a-Al23.5Ti13.8O62.8 was studied in ML-r²SCAN+rVV10 (remark: a learned potential made the glass), where its formation energy equals -3.26 eV/atom.

Within ML-r²SCAN+rVV10, amorphous In78Mg13Hf9 oxide (remark: a learned potential made the glass) is found to have a formation energy of -2.11 eV/atom.